Machine-learning estimates, not calculations

Compound, Theory, Remark, Ideal work of separation [J/m2]
NbSi2(0001) grown on DyH2(111), ML-estimated r²SCAN+rVV10, -, 2.37
ZrTe3(10-1) grown on Ga2Se3(010), ML-estimated r²SCAN+rVV10, this method failed a lab check: work of separation, 0.55
Pmmn Ag3Sn(021) on I-42m Ag2BaGeS4(110), ML-estimated r²SCAN+rVV10, this method failed a lab check: work of separation, 1
Sc5Ge3(0001) grown on KYS2(0001), ML-estimated r²SCAN+rVV10, this method failed a lab check: work of separation, 0.9
Nb2C(100) grown on ferroelectric orthorhombic HfO2(110), ML-estimated r²SCAN+rVV10, this method failed a lab check: work of separation, 3.38
Fd-3m LaNi2(110) on Pnnm CaCl2(110), ML-estimated r²SCAN+rVV10, this method failed a lab check: work of separation, 0.64
V(110) grown on BaSe3(100), ML-estimated r²SCAN+rVV10, this method failed a lab check: work of separation, 3.59
LiPb(01-12) grown on NaBr(110), ML-estimated r²SCAN+rVV10, this method failed a lab check: work of separation, 0.41